Output of a DFT surrogate for materials that may not exist:

| Crystal | Symmetry | Theory | mh [m_e] |
|---|---|---|---|
| orthorhombic AgK2F3 | Immm, orthorhombic | ML-DFT-r2SCAN | 3 |